Predictions of a model fitted to DFT for known or invented materials (not simulated directly).

Task: estimate the ML-r²SCAN+rVV10 result for Tl2CdSnBr6 [P21/c].
Answer: hole effective mass mh* 0.74 mₑ

Q: What does ML-DFT (r2SCAN) give for PbSiC2 [P-4m2]?
A: The hole effective mass mh* is 0.53 mₑ.

Task: estimate the ML-r²SCAN+rVV10 result for Cs2LiMo3Pb2Se6 [P-1].
Answer: hole effective mass mh* 2.82 mₑ

Task: estimate the ML-DFT (r2SCAN) result for La(TeO3)P [#14].
Answer: hole effective mass mh* 1.23 mₑ